Within ML-DFT (r2SCAN), Mg solute in Ru at 600 K is found to have a segregation free energy at grain boundaries (ΔF<sub>seg</sub>) of -0.6 eV.
Re in Cu at 650 K was studied in ML-DFT (r2SCAN), where its segregation free energy at grain boundaries (ΔF<sub>seg</sub>) equals -0.3 eV.
Tc solute in Cu at 450 K was studied in ML-DFT (r2SCAN), where its segregation free energy at grain boundaries (ΔF<sub>seg</sub>) equals -0.3 eV.
B solute in Ta at 700 K was studied in ML-DFT (r2SCAN), where its segregation free energy at grain boundaries (ΔF<sub>seg</sub>) equals -2.6 eV.
P solute in Al at 450 K was studied in ML-DFT (r2SCAN), where its segregation free energy at grain boundaries (ΔF<sub>seg</sub>) equals -0.6 eV.
As solute in Ti at 650 K was studied in ML-DFT (r2SCAN), where its segregation free energy at grain boundaries (ΔF<sub>seg</sub>) equals -0.5 eV.
N solute in Rh at 600 K was studied in ML-DFT (r2SCAN), where its segregation free energy at grain boundaries (ΔF<sub>seg</sub>) equals -0.9 eV.
Within ML-DFT (r2SCAN), In in Al at 500 K is found to have a segregation free energy at grain boundaries (ΔF<sub>seg</sub>) of -0.5 eV.